Estimates from a network trained on simulations for possibly hypothetical materials (not calculations)

RbAgLi6Si8O20 (space group P2/m) / ML-r²SCAN+rVV10 / rigidity modulus 31 GPa
trigonal La₂Y₆AsP₇ (space group P3m1) / ML-r²SCAN / rigidity modulus 56 GPa
cubic ErMn₇O₁₂ (space group Im3̄) / ML-r²SCAN+U / rigidity modulus 76 GPa
monoclinic Ga₁₅RuON₁₅ (space group Cm) / ML-r²SCAN / rigidity modulus 98 GPa
orthorhombic La₆Sc₃ZnSi₂C₆ (space group Cmcm) / ML-r²SCAN+rVV10 / rigidity modulus 42 GPa
ZnBeSe2 (space group I-42d) / ML-r²SCAN / rigidity modulus 41 GPa
monoclinic Nb₈GaFe₁₂NiMo₂ (space group P2/m) / ML-PBEsol / rigidity modulus 92 GPa
rhombohedral Cu₂Hf₃I₂ (space group R3̄m) / ML-r²SCAN+rVV10 / rigidity modulus 23 GPa